Estimated by a model fitted to DFT

molybdenum dioxide (10-1) (P2<sub>1</sub>/c) covered by Ta<sub>5</sub>Ge<sub>3</sub>(101) (I4/mcm)
functional: ML-predicted r2SCAN+rVV10
work of separation: 3.1 J/m²

Pcca BiGaO3(010) on I41/amd SrCu2O2(100)
functional: ML-predicted r2SCAN+rVV10
work of separation: 0.9 J/m²

ruthenium aluminide (110) (Pm-3m) covered by tantalum hemicarbide (01-11) (P-3m1)
functional: ML-predicted r2SCAN+rVV10
work of separation: 4.4 J/m²

RbLuO<sub>2</sub>(0001) (R-3m) covered by carbon(0001) (P6<sub>3</sub>/mmc)
functional: ML-predicted r2SCAN+rVV10
remark: this method failed a lab check: work of separation
work of separation: 0.3 J/m²

TmNiSb(110) (F-43m) covered by niobium gallium carbide (10-10) (P6<sub>3</sub>/mmc)
functional: ML-predicted r2SCAN+rVV10
remark: this method failed a lab check: work of separation
work of separation: 1.9 J/m²

P3121 BaZnO2(01-12) on Pnma SrZrO3(010)
functional: ML-predicted r2SCAN+rVV10
work of separation: 1.9 J/m²

magnesium orthosilicate (100) (Pnma) covered by PdCoO<sub>2</sub>(01-12) (R-3m)
functional: ML-predicted r2SCAN+rVV10
remark: this method failed a lab check: work of separation
work of separation: 1.2 J/m²

P63/mmc Tl(10-10) on I4/mmm Ba2SnO4(001)
functional: ML-predicted r2SCAN+rVV10
remark: this method failed a lab check: work of separation
work of separation: 0.5 J/m²

scandium trialuminide (111) (Pm-3m) covered by BaMoO<sub>3</sub>(111) (Pm-3m)
functional: ML-predicted r2SCAN+rVV10
work of separation: 3.2 J/m²

R-3m PdCoO2(0001) on Pmn21 TaIrTe4(001)
functional: ML-predicted r2SCAN+rVV10
work of separation: 2.3 J/m²

iridium oxide (101) (P4<sub>2</sub>/mnm) covered by ditungsten carbide (010) (Pbcn)
functional: ML-predicted r2SCAN+rVV10
work of separation: 4.4 J/m²

R-3m B13C2(0001) on P42/mnm MoO2(100)
functional: ML-predicted r2SCAN+rVV10
work of separation: 4 J/m²

titanium(0001) (P6<sub>3</sub>/mmc) covered by Y<sub>2</sub>BiO<sub>2</sub>(103) (I4/mmm)
functional: ML-predicted r2SCAN+rVV10
work of separation: 2.6 J/m²

Pm-3m ScRh3(100) on P63/mmc MnAs(10-10)
functional: ML-predicted r2SCAN+rVV10
work of separation: 3.3 J/m²

P4/mbm YB4(100) on P-3m1 Pr2O2S(0001)
functional: ML-predicted r2SCAN+rVV10
remark: this method failed a lab check: work of separation
work of separation: 1.8 J/m²

P63/mmc Mg(10-10) on P63/mmc Re(0001)
functional: ML-predicted r2SCAN+rVV10
work of separation: 2.8 J/m²